These calculated values have been blurred a little, so none is exact

approximate HSE06 predicts that the Si_Zr-H_i pair in monoclinic ZrO2 has a E_B (neutral) of 1.1 eV.